# Approximate values from a learned model (not first-principles results)

With ML-r2SCAN meta-GGA, we obtain for RuGa [P4/mmm] a lowest plasmon frequency of 8.9 eV.

With ML-r2SCAN meta-GGA, we obtain for Ti$_{22}$Al$_2$Zn$_{15}$Cr$_7$ [P4/mmm] a lowest plasmon frequency of 15.6 eV.